In place of calculations or measurements, all entries below give a machine-learned model's estimate of what the named method would yield. Some random noise has been added.

Our ML-r2SCAN estimate of the relaxed work of separation for Al(111) on TaB(101) (CrB type) with an amount of chlorine equivalent to 0.82 ML where the two meet (remark: not checked against measurements) is 0.8 J/m2.
Within the ML-r2SCAN+rVV10 approximation, the relaxed separation energy per unit area for Rh(111) in contact with Si<sub>3</sub>N<sub>4</sub>(0001) (α-silicon nitride structure) across an interface containing 1.9e14 boron atoms per square centimetre (remark: this method failed its lab check) takes the value 2.83 J/m2.
Applied to Sb(0001) on GaN(11-20) (wurtzite type) with fluorine at 9.7 atoms per nm² trapped beneath the film (remark: this method failed its lab check), ML-r2SCAN+rVV10 gives the relaxed work of separation (cost per unit area of detaching the film, with the impurity on the more favourable face) as about 1.0 J/m2.
In the ML-r2SCAN description of the TiN(001)/TiSi-terminated Ti<sub>5</sub>Si<sub>3</sub>(0001) (Mn5Si3 type) stack with 9.1 boron atoms per square nanometre between the layers (remark: not checked against measurements), the work of separation is 1.8 J/m2.
System: MoO<sub>3</sub>(100) (molybdite type) covered first with 3.5e14 atoms/cm² of zirconium and then with Cu(111) (remark: not checked against measurements); functional: ML-r2SCAN; relaxed separation work (lower of the values for leaving the impurity on the film or on the substrate): about 0.75 J/m2.
The ML-r2SCAN value of the interfacial work of separation (both surfaces relaxed, impurity retained by the one that binds it more strongly) for the Ru(0001)/Ta<sub>2</sub>C(01-12) (anti-CdI2 type) interface with 7.7e14 atoms/cm² of phosphorus (remark: not checked against measurements) is about 3.2 J/m2.
ML-r2SCAN+rVV10 work of adhesion (energy per area to part the interface into relaxed surfaces, leaving the impurity where the energy is lower) for SnO<sub>2</sub>(100) (rutile type) coated with Nb(110), with 5.5 atoms/nm² of boron at the boundary (remark: this method failed a lab check: a work of adhesion's change between two substrates): 2.6 J/m2.
The predicted relaxed work of adhesion for Ir(001) bonded to Na<sub>2</sub>O(111) (antifluorite type) with 1.2e15 nitrogen atoms per square centimetre in between (remark: this method failed a lab check: a work of adhesion's change between two substrates), using ML-r2SCAN+rVV10, is about 0.79 J/m2.
ML-r2SCAN+rVV10 puts the work of separation after relaxation for Pt<sub>3</sub>Sn(111) on AlF<sub>3</sub>(01-12) (rhombohedral trifluoride type) with sulfur at a coverage of 0.15 ML trapped beneath the film (remark: this method failed a lab check: a work of adhesion's change between two substrates) at 0.3 J/m2.
Based on ML-r2SCAN, the relaxed separation work for the NiAl(110)/Ti-terminated TiB<sub>2</sub>(0001) (aluminium diboride type) boundary decorated with oxygen at 5.7 atoms per nm² (remark: not checked against measurements) is estimated at 1.75 J/m2.
Density functional theory with ML-r2SCAN puts the impurity-modified work of separation for NiAl(110) on Mo<sub>5</sub>Si<sub>3</sub>(101) (W5Si3 type) with 1.4e15 manganese atoms per square centimetre between them (remark: not checked against measurements) at 3.5 J/m2.
ML-r2SCAN+rVV10 work of adhesion (energy per area to part the interface into relaxed surfaces, leaving the impurity where the energy is lower) for the TiN(001)/NiSi<sub>2</sub>(110) (fluorite type) junction incorporating hydrogen at 13.5 atoms per nm² (remark: this method has passed no lab check, and failed one on pairs that react): 0.5 J/m2.
When an interface holding 13.8 atoms of chromium per square nanometre between TiN(001) and TaN(110) (rock salt structure) (remark: not checked against measurements) is treated with ML-r2SCAN, the impurity-modified work of separation is 2.6 J/m2.
Evaluating the relaxed separation energy per unit area for Nb(110)/HfO<sub>2</sub>(101) (tetragonal zirconia structure) with a sheet density of 3.0e14 carbon atoms per cm² between film and substrate (remark: this method failed a lab check: a work of adhesion's change between two substrates) with ML-r2SCAN+rVV10 gives about 2.19 J/m2.
In this work, the interfacial work of separation for the Ag(001)/Ta-terminated Ta<sub>2</sub>AlC(0001) (211 MAX type) boundary decorated with 10.2 atoms/nm² of chlorine (remark: this method has passed no lab check, and failed one on pairs that react) at the ML-r2SCAN+rVV10 level is 0.37 J/m2.
The ML-r2SCAN number for the relaxed film-substrate work of separation of an overlayer of Pd(111) on ZrO<sub>2</sub>(111) (baddeleyite structure) with 7.1 atoms of nitrogen per square nanometre at the buried interface (remark: not checked against measurements) is 0.15 J/m2.
The ML-r2SCAN prediction for the relaxed work of adhesion of IrO<sub>2</sub>(101) (rutile type) covered first with carbon impurities at 1.2e15 cm⁻² and then with Ag(001) (remark: not checked against measurements) is 0.1 J/m2.
In ML-r2SCAN, the interfacial work of separation associated with LaAlO<sub>3</sub>(10-10) (rhombohedral perovskite type) covered first with manganese at a coverage of 0.17 ML and then with Ru(0001) (remark: not checked against measurements) is 1.6 J/m2.
